Rough figures, taken from calculations and perturbed at random.

With exchange and correlation described by approximate HSE06, the solute energy difference (germanium interior minus silicon interior) for tellurium substituted for germanium or silicon at the interface of Ge grown on Si(110) (1.59×10¹⁴/cm²) is about -0.2 eV.
For Tl in place of Ge or Si at the interface of Si0.5Ge0.5 on Si(110) (1.19×10¹⁴ per cm²) (remark: the alloy is an ordered stand-in), approximate r2SCAN gives the partition energy in Si0.5Ge0.5 relative to Si as about -0.23 eV.
Next is Se in place of N at the interface of In0.25Ga0.75N on GaN(0001) (2.85×10¹⁴ per cm²), where approximate r2SCAN puts the partition energy E_part (in In0.25Ga0.75N − in GaN) at -0.4 eV.
Applied to Na_i at the Ge/Si(001) heterointerface (1.69×10¹⁴/cm²), approximate r2SCAN gives the solute energy difference (germanium interior minus silicon interior) as about -0.37 eV.
The table lists the approximate HSE06 solute energy difference (germanium interior minus silicon interior) for Br as an interstitial at the interface of Ge on Si(111) (1.95×10¹⁴ per cm²) (remark: another sort of site lies lower) as -0.4 eV.
Approximate r2SCAN partition energy in Si0.5Ge0.5 relative to Si for Cl as an interstitial at the interface of Si0.5Ge0.5 on Si(111) (1.95×10¹⁴ per cm²) (remark: the alloy is an ordered stand-in): -0.22 eV.
At the approximate HSE06 level, the partition energy E_part (in In0.5Al0.5As − in InP) for the Sb-for-As or Sb-for-P substitution at the heterointerface of In0.5Al0.5As on (001)-oriented InP (1.43×10¹⁴/cm²) is about 0.12 eV.
The approximate r2SCAN prediction for the partition energy E_part (in AlN − in GaN) of the Sn-for-Al or Sn-for-Ga substitution at the heterointerface of AlN on (0001)-oriented GaN (2.85×10¹⁴/cm²) is 0.51 eV.
With the approximate HSE06 functional, the partition energy E_part (in Al0.25Ga0.75As − in GaAs) for Cd in place of Al or Ga at the interface of Al0.25Ga0.75As on GaAs(001) (1.56×10¹⁴ per cm²) works out to about 0.1 eV.
Approximate r2SCAN partition energy E_part (in AlN − in GaN) for the Mn-for-Al or Mn-for-Ga substitution at the heterointerface of AlN on (0001)-oriented GaN (2.85×10¹⁴/cm²) (remark: a nearly equal site gives another shift): about -0.2 eV.
The predicted partition energy E_part (in Al0.5Ga0.5As − in GaAs) for Be in place of Al or Ga at the interface of Al0.5Ga0.5As on GaAs(001) (1.56×10¹⁴ per cm²), using approximate r2SCAN, is 0.12 eV.
The value we adopt for the approximate HSE06 partition energy in Si0.75Ge0.25 relative to Si of the Si0.75Ge0.25/Si(001) heterostructure with an interfacial Ge or Si atom replaced by Te (1.69×10¹⁴/cm²) (remark: the alloy is an ordered stand-in) is 0.03 eV.
The predicted partition energy E_part (in Al0.25Ga0.75As − in GaAs) for Zn in place of Al or Ga at the interface of Al0.25Ga0.75As on GaAs(001) (1.56×10¹⁴ per cm²), using approximate r2SCAN, is about 0.1 eV.
The approximate HSE06 result for the solute energy difference (germanium interior minus silicon interior) of thallium substituted for germanium or silicon at the interface of Ge grown on Si(111) (1.95×10¹⁴/cm²) is about -0.3 eV.
Approximate r2SCAN predicts the partition energy E_part (in In0.25Ga0.75As − in GaAs) for substitutional N on the As site at the In0.25Ga0.75As/GaAs(001) interface (1.56×10¹⁴/cm²) to be -0.21 eV.
In the case of substitutional N on the As site at the In0.25Ga0.75As/GaAs(001) interface (1.56×10¹⁴/cm²), the partition energy E_part (in In0.25Ga0.75As − in GaAs) from approximate HSE06 is about -0.19 eV.
At the approximate r2SCAN level, the partition energy in Si0.75Ge0.25 relative to Si for the Si0.75Ge0.25/Si(110) heterostructure with an interfacial Ge or Si atom replaced by Bi (1.19×10¹⁴/cm²) (remark: the alloy is an ordered stand-in) is about 0.02 eV.
